Formula, Space group, Functional, High-frequency polarizability α∞ [Å³ per formula unit]
Hg4ZnS5, R3m, ML-HSE06 hybrid DFT, 39
Sr4OBr6, P63mc, ML-r2SCAN and r2SCAN+rVV10, 33
YTi(SO4)(OH)3, P41212, ML-r2SCAN+U and HSE06, 14
La3SnAlS7, P63, ML-r2SCAN and HSE06, 48